Values estimated by a neural network (not calculations):

With ML-r²SCAN+rVV10, we obtain for Cl7FGa8Mg8S16 [P-3m1] an estimated band gap including spin-orbit coupling of 2.07 eV.
Calculations on AsSe3Y4 [Cmmm] with ML-r2SCAN yield an estimated band gap including spin-orbit coupling of 0.00 eV.